At the ML-r²SCAN+rVV10 level, LiCd2InS4 in Pmn21 shows a shear elastic modulus of 16.3 GPa.

According to ML-DD-RSH-CAM, a Li_C center in C7H12N4O5 in P2_1, #4 (remark: further charges may be stable) has an acceptor ionization energy (0/−) of 3.76 eV.

At the ML-HSE06 level, a S_Pt center in Pt2CdSrS6 in R-3, #148 (remark: further charges may be stable) shows a transition level ε(+/0) measured from the VBM of 0.62 eV.

At the ML-LDA level, Pt5Hg in C2/m shows a K_0 of 257 GPa.

According to ML-r2SCAN, a-Al26.3B18.3O32.1N23.2 (remark: a learned potential made the glass) has an ε(0) of 7.6.

According to ML-r²SCAN+rVV10, a-Ge19.3Ti14O66.7 (remark: a learned potential made the glass) has a modulus of elasticity in tension of 65 GPa.

According to ML-HSE06, Ni2CaRa2Tl2O8 in I4/mmm, #139 has a predicted E_gap of 0.73 eV.

At the ML model of a learned potential level, amorphous Te46Y40Al14 oxynitride with 36% N shows a density (d) of 4.91 g cm⁻³.

At the ML-r²SCAN+rVV10 level, Cu7Ga8Be14LiTe30 in I-4, #82 shows a CBM effective mass of 0.51 mₑ.

According to ML-r²SCAN with hybrid band edges, the amorphous Ga0.8La0.2O1.5/4H-SiC heterojunction (remark: a learned potential made the glass; this method failed a lab check) has a barrier height for electrons going from 4H-SiC to Ga0.8La0.2O1.5 of -0.52 eV.

At the ML-HSE06 level, Ca vacancy in Ca3N2 in Pnma (remark: further charges may be stable) shows an acceptor ionization energy (0/−) of 0.52 eV.

At the ML-HSE06 level, Pb7Cl2F12 in Pna2_1, #33 shows a predicted E_gap of 5.28 eV.

At the ML-HSE06 + SOC level, the junction between InP and In0.75Al0.25As0.75P0.25, pseudomorphic on GaAs0.75Sb0.25(001) (remark: this method failed a lab check) shows a barrier height for holes going from InP to In0.75Al0.25As0.75P0.25 of -0.28 eV.

According to ML-r2SCAN, AlTi2(111) in I4/mcm, #140 has a work function of 3.97 eV.

At the ML-r²SCAN+rVV10 level, Ta3Ni2Te3Se4 in Pm shows a shear elastic modulus of 25.4 GPa.

According to ML-r²SCAN with HSE06's shift, a-Si21.1Al10Y4.7O64.2 (remark: a learned potential made the glass; this method failed a lab check) has a predicted E_Tauc of 6.57 eV.